These calculated values have been blurred a little, so none is exact

m-HfO2, complex of a H_i interstitial and an extra, interstitial O atom
functional: approximate HSE06
+1/-1 charge-state transition energy above the VBM: 1.93 eV

α-Al2O3, Ga on Al's site next to Si on Al's site
functional: approximate HSE06
transition level above valence band (+1/-1): 7.35 eV

Si (space group Fd-3m), W interstitial in charge state +1, diamond-cubic, unpaired electrons: 1
functional: approximate r2SCAN
remark: If the spin changes on the way, to 3 unpaired electrons, the barrier in r2SCAN could be as low as 2.05 eV; If the spin changes on the way, to 3 unpaired electrons, the barrier in HSE06 could be as low as 1.92 eV
energy barrier for diffusion (excluding formation) (in all three dimensions): 2.88 eV

4H-SiC, complex of substitutional N on the C sublattice and a C vacancy
functional: approximate HSE06
binding energy for N_C(+1) + v_C(0) → N_C–v_C(+1): 0.2 eV